Surrogate-model predictions

ML-estimated r²SCAN+rVV10 predicts that cubic MnS (100) on a tetragonal ZnF2 (100) substrate has a work of separation of 0.8 J/m².
ML-estimated r²SCAN+rVV10 gives hexagonal Pt2Si3 (0001) on a tetragonal YB4 (110) substrate a work of separation of 3.4 J/m².
ML-estimated r²SCAN+rVV10 predicts that a Re (0001) coating on MnP-structured PtSi (111) (remark: this method has passed no lab check, and failed one on pairs that react) has a work of separation of 3.5 J/m².
ML-estimated r²SCAN+rVV10 predicts that cubic BaNbO3 (111) on a face-centered cubic Au (110) substrate has a work of separation of 2.6 J/m².
ML-estimated r²SCAN+rVV10 predicts that tetragonal MoSi2 (110) on a hexagonal Be (0001) substrate has a work of separation of 3 J/m².
ML-estimated r²SCAN+rVV10 predicts that P6/mmm YSi2(10-10) on Pm-3m Rb3AuO(110) (remark: this method failed a lab check: work of separation) has a work of separation of 0.4 J/m².
ML-estimated r²SCAN+rVV10 predicts that hexagonal GaN (11-20) on a cubic C (111) substrate has a work of separation of 3.7 J/m².
ML-estimated r²SCAN+rVV10 predicts that tetragonal MnF2 (101) on a wurtzite-derived Mg2PN3 (100) substrate has a work of separation of 1.7 J/m².
ML-estimated r²SCAN+rVV10 gives trigonal BaMg2P2 (10-11) on a trigonal CaMg2N2 (10-11) substrate a work of separation of 1 J/m².
ML-estimated r²SCAN+rVV10 gives hexagonal MoP (0001) on an orthorhombic SiS2 (100) substrate (remark: this method failed a lab check: work of separation) a work of separation of 2.4 J/m².
ML-estimated r²SCAN+rVV10 predicts that a Cu3Au (111) coating on rock salt-structured KBr (001) (remark: this method failed a lab check: a work of adhesion's change between two substrates) has a work of separation of 0.5 J/m².
ML-estimated r²SCAN+rVV10 predicts that hexagonal CdS (0001)B on a cubic ZnTe (111)B substrate has a work of separation of 0.6 J/m².
ML-estimated r²SCAN+rVV10 gives Pbca ZnSb(001) on Pna21 ZnCl2(100) a work of separation of 0.7 J/m².
ML-estimated r²SCAN+rVV10 gives rhombohedral Zr3O (11-23) on a tetragonal ZnF2 (100) substrate (remark: this method failed a lab check: work of separation) a work of separation of 2.8 J/m².
ML-estimated r²SCAN+rVV10 predicts that P63/mmc Ru(0001) on Pm-3m YZn(111) has a work of separation of 3.6 J/m².
ML-estimated r²SCAN+rVV10 predicts that Fm-3m NdS(100) on C2/m As2Te3(100) (remark: this method failed a lab check: work of separation) has a work of separation of 0.6 J/m².
ML-estimated r²SCAN+rVV10 gives cotunnite-type BaH2 (100) on an orthorhombic PdP2O6 (210) substrate a work of separation of 2.6 J/m².
ML-estimated r²SCAN+rVV10 predicts that L12 ScRh3 (110) on a monoclinic Al2O3 (100) substrate (remark: this method failed a lab check: work of separation) has a work of separation of 1.2 J/m².
ML-estimated r²SCAN+rVV10 gives P6/mmm AlB2(0001) on P63/mmc K3Sb(10-10) (remark: this method failed a lab check: work of separation) a work of separation of 0.8 J/m².
ML-estimated r²SCAN+rVV10 gives cubic MgPd (100) on a trigonal Co2AlSi2 (11-20) substrate a work of separation of 3.2 J/m².
ML-estimated r²SCAN+rVV10 predicts that Co2Si-type Ni2Ge (101) on a rhombohedral Bi4Te3 (10-14) substrate (remark: this method failed a lab check: work of separation) has a work of separation of 1.4 J/m².
ML-estimated r²SCAN+rVV10 predicts that Pm-3m Ti3AlC(110) on Fm-3m TiN(100) has a work of separation of 3.6 J/m².
ML-estimated r²SCAN+rVV10 predicts that L12 ThRh3 (111) on a cubic LaNi2 (111) substrate has a work of separation of 3.1 J/m².
ML-estimated r²SCAN+rVV10 gives body-centered cubic Ta (100) on a tetragonal Nb4N5 (100) substrate a work of separation of 3.6 J/m².